Surrogate-model predictions

monoclinic HfO₂, complex formed by a scandium dopant on a hafnium site and a manganese dopant on a hafnium site by ML-predicted HSE06 → pair binding energy (neutral defects, energy released on pairing) 0.89 eV
zinc-blende GaAs (F-43m), Si on As's site next to Ti on Ga's site by ML-estimated HSE06 → pair binding energy ((Si_As–Ti_Ga)⁻¹ formed from Si_As⁻¹ + Ti_Ga⁰, energy released on pairing) 0.02 eV
hexagonal GaN, complex formed by a nitrogen vacancy and a barium dopant on a gallium site by ML-estimated HSE06 → pair binding energy (n-type limit, EF = Ec, energy released on pairing) 2 eV